Machine-learning estimates:

Calculations on non-crystalline MgSiOxNy (Mg:Si = 54:46, O:N = 50:50) with ML-DFT-r2SCAN (remark: a learned potential made the glass) yield a static dielectric constant of 9.5.
With ML-DFT-r2SCAN, we obtain for YbPtF (Pnma, orthorhombic) a shear modulus of 34.0 GPa.
Calculations on YFeSc2O6 (Pna21) with ML-r²SCAN+U yield a bulk modulus of 170 GPa.
Calculations on SrTiHfGeO6 (F-43m) with ML-r²SCAN, without spin-orbit coupling, over all directions yield a mean electron effective mass of 1.80 electron masses.
With ML-DFT-r2SCAN, we obtain for a (201) slab of LaPt2Zr2 (P4/nmm, tetragonal) a work function of 3.27 eV.
Calculations on Ba4SrIr (C2/c, monoclinic) with ML-DFT-r2SCAN yield a shear modulus of 6.0 GPa.
Calculations on Cs2Rh2O(AsO4)2 (P-1, triclinic) with ML-DFT-r2SCAN yield a static dielectric constant of 8.0.
With ML-DFT-HSE06, we obtain for SrCa7Hf14Mn10O46 (C2/c, monoclinic) an electronic permittivity of 3.87.
Calculations on a neutral vacancy on the oxygen sublattice (V(O)) in LiMgScTeO6 (P1, triclinic) (oxygen chemical potential at its upper limit) with ML-DFT-r2SCAN yield a formation energy of 3.04 eV.
With an ML model of the study of adsorption in HSE06+D4 (starting from r²SCAN's structures), we obtain for a (01-11) slab of Zr4Sc2CN (P-3m1, trigonal) an adsorption energy of O by HSE06+D4 of -3.88 eV.
With ML-r²SCAN+rVV10, we obtain for AlGa3Sb4 (P-43m) a mean linear thermal expansion at 300 K of 5.9 ppm/K.
Calculations on Ti6GeTe2 (P-62m, hexagonal) with ML-DFT-r2SCAN yield a predicted band gap of 0.00 eV.
With ML-DFT-r2SCAN, we obtain for CdCaO2 (Pc, monoclinic) a hole mass of 2.36 m_e.
With ML-DFT-HSE06, we obtain for Tl3CrBr6 (P21/c, monoclinic) an electronic permittivity of 4.80.
With ML-r²SCAN+rVV10, we obtain for MoH4WO8 (Cmce, orthorhombic) a hole mass of 5.5 m_e.
With ML-DFT-r2SCAN, we obtain for a (310) slab of Sc4Te3 (I-43d, cubic) a surface energy of 0.80 J/m².